According to ML-HSE06, Ir4P20Pd3Pt3 (No. 15) has an electronic part of the relative permittivity (εel) of 17.